Predictions of a model fitted to DFT for possibly hypothetical materials (not calculations).

Calculations on Ni6Co3Zn16Y2Ac8 (space group R-3m) with ML-r2SCAN yield a lowest volume plasmon energy Ep of 12 eV.

With ML-r2SCAN, we obtain for Sr5LaAg6 (space group Immm) a lowest volume plasmon energy Ep of 9 eV.

With ML-r2SCAN, we obtain for PdTi3 (space group Cmcm) a lowest volume plasmon energy Ep of 11 eV.

Calculations on Mo2Co2Zr2YLa2 (space group P-4m2) with ML-r2SCAN yield a lowest volume plasmon energy Ep of 12 eV.

With ML-r2SCAN, we obtain for InZn6AgSr2 (space group R-3m) a lowest volume plasmon energy Ep of 11 eV.

Calculations on Al7Ag5 (space group Amm2) with ML-r2SCAN yield a lowest volume plasmon energy Ep of 13 eV.

With ML-r2SCAN, we obtain for OsMo4Co6Al2 (space group C2) a lowest volume plasmon energy Ep of 20 eV.

Calculations on AuV2 (space group Fmmm) with ML-r2SCAN yield a lowest volume plasmon energy Ep of 12 eV.

With ML-r2SCAN, we obtain for Ca6Sc4Pd5Rh5 (space group P-3m1) a lowest volume plasmon energy Ep of 10 eV.

Calculations on CuNi2Pd4 (space group R-3m) with ML-r2SCAN yield a lowest volume plasmon energy Ep of 10 eV.

Calculations on Y2Ni3RhGa4 (space group I4/mmm) with ML-r2SCAN yield a lowest volume plasmon energy Ep of 14 eV.

With ML-r2SCAN, we obtain for Y2Ga5AlB2 (space group P4/mbm) a lowest volume plasmon energy Ep of 15 eV.

Calculations on Hf3Te4S2 (space group P3m1) with ML-r2SCAN+rVV10 yield a lowest volume plasmon energy Ep of 16 eV.

Calculations on Ti2VPt (space group P4/mmm) with ML-r2SCAN yield a lowest volume plasmon energy Ep of 12 eV.

Calculations on Ga2MgNb (space group P63/m) with ML-r2SCAN yield a lowest volume plasmon energy Ep of 16 eV.

Calculations on RhMg7 (space group R-3m) with ML-r2SCAN yield a lowest volume plasmon energy Ep of 12 eV.

With ML-r2SCAN, we obtain for GaSc8Te4S4 (space group R3m) a lowest volume plasmon energy Ep of 17 eV.

Calculations on In12Sr7Ba3Ge10 (space group Pnma) with ML-r2SCAN yield a lowest volume plasmon energy Ep of 12 eV.

Calculations on Er2RuIn (space group P4/mmm) with ML-r2SCAN yield a lowest volume plasmon energy Ep of 13 eV.

With ML-r2SCAN, we obtain for Pd2Ca3 (space group P4/mbm) a lowest volume plasmon energy Ep of 8 eV.

With ML-r2SCAN+rVV10, we obtain for Mo6LiSe6 (space group R3m) a lowest volume plasmon energy Ep of 19 eV.

Calculations on Ni3Ag3B3As2P4Rh16 (space group P-42m) with ML-r2SCAN yield a lowest volume plasmon energy Ep of 20 eV.

Calculations on Ba14Sr5Si21Sn7 (space group P4/mbm) with ML-r2SCAN yield a lowest volume plasmon energy Ep of 11 eV.

With ML-r2SCAN, we obtain for Al2NbZnGa2 (space group P-6m2) a lowest volume plasmon energy Ep of 16 eV.